Estimates, from a fitted model

Each compound, then its ML-estimated electron effective mass [m₀]
Sn3Co6Ge3Se11: 1.24
Sr0.01Ca1.99Si: 0.285
In0.5Al0.5N: 0.234
Mn0.08Cd1.37In1.1Sn0.45O4: 0.214
CrSiSe3: 0.68
Bi5I2Cl3O11: 0.67
Zn3Al4S9: 0.431
Al0.68In0.32N: 0.291
RbHgSb: 0.0497
Ca2Mg0.98N2Zn0.02: 0.362
Cd3Te2S: 0.125
Al8La9K3O27: 0.84
Cd3AlInO6: 0.240
Mg4NaAs3 (R-3m, #166): 0.425
CdO2: 1.20
Lu3GaN4: 0.325